Estimates, from a fitted model

For each compound: ML-estimated Debye θ [K]; ML-estimated bulk modulus [GPa]; ML-estimated total thermal conductivity [W m⁻¹ K⁻¹]; ML-estimated energy of formation [eV atom⁻¹]
CdLuNi<sub>4</sub> intermetallic, 314, 150, 28, -0.36
Ba<sub>0.89</sub>Ir<sub>4</sub>P<sub>11.85</sub>Si<sub>0.15</sub>, 397, 160, 7.2, -0.73
Li2Ca2Al12Se21 (C2/c), 245, 37, 1.3, -1.26
Fe<sub>2</sub>Hf<sub>0.8</sub>Ti<sub>0.2</sub> intermetallic, 391, 180, 14, -0.28
B2CCeRu2, 421, 190, 14, -0.55
V<sub>0.9</sub>Al<sub>0.1</sub> intermetallic (Im-3m, No. 229), 434, 160, 12, -0.10
mercury niobium oxide (Hg<sub>2</sub>Nb<sub>2</sub>O<sub>7</sub>), 305, 130, 1.2, -1.97
SrScPb intermetallic, 207, 45, 1.7, -0.63